Neither calculated nor measured, every value below is a machine-learned model's estimate of what the named method would find. Some random noise has been added.

We consider SiGe, ordered as zinc blende (the real alloy is random) with Ba at a site normally held by Si sitting right next to one B atom in an interstitial position, for which the ML-HSE06 pair binding energy (energy of the isolated neutral defects minus that of the neutral pair) is 2.8 eV.
With the ML-HSE06 functional, the pairing energy (isolated neutral defects minus neutral pair, positive if bound) for Ga substituting for Ge next to an extra Al atom between lattice sites in germanium works out to 1.2 eV.
Question: For Se substituting for O paired with a single Na atom replacing Ga at nearest-neighbour distance in Ga2O3 (remark: all defects neutral), what is the pair binding energy in ML-HSE06? Answer: 0.1 eV.
We report the ML-r2SCAN bulk-to-interface segregation energy for the Si-on-Ge substitution placed at the ZrSi-on-Ge(111) interface (remark: an idealized interface) as about 0.1 eV.
ML-r2SCAN | Fe(110) on Ni2B(101) (CuAl2 structure) with an amount of H equivalent to 0.23 ML between them (remark: not checked against measurements) | relaxed separation work | 3.5 J/m²
Entry for a single Co interstitial and one C atom in an interstitial position in adjacent positions in the GaP lattice: ML-HSE06 defect binding energy (pair and separate parts all uncharged, positive means bound) = 2.3 eV.
ML-HSE06 binding energy (separated minus paired, all defects neutral) for a monovacancy with substitutional Re as its nearest neighbour in Si (Fd-3m): 2.83 eV.
Going by ML-HSE06, the pair binding energy (energy of the isolated neutral defects minus that of the neutral pair) for the V_Hf defect adjacent to Ta on the Si sublattice in hafnon, HfSiO4 should be 6.75 eV.
The ML-HSE06 association energy (energy released on pairing, with all species neutral) for a defect pair in silicon with Cl substituting for Si next to an extra Cl atom between lattice sites is 2.6 eV.
Within ML-HSE06, the defect-pair binding energy (all species neutral, positive for attraction) for an extra S atom between lattice sites as a nearest neighbour of one Sb atom in place of a host In atom in bixbyite In2O3 comes to about 1.28 eV.
ML-r2SCAN puts the dopant segregation energy (best interface site relative to the semiconductor interior, negative if the interface is preferred) for substitutional C sitting between the PtSi film and the Ge(110) surface (remark: an idealized interface) at 0.0 eV.
Modelling Au(111) in contact with Mo-ended A15-type Mo3Si(001) across an interface containing an amount of Cl equivalent to 0.40 ML (remark: this method has passed no lab check, and failed one on pairs that react) with ML-r2SCAN+rVV10, one finds that the work of separation (relaxed, with the impurity staying on whichever surface gives the lower energy) is about 0.68 J/m2.
Result for SiGe, ordered as zinc blende (the real alloy is random) containing C occupying one Si site and W on the Ge sublattice as nearest neighbours, ML-HSE06 level, pair binding energy (energy of the isolated neutral defects minus that of the neutral pair): 1.11 eV.
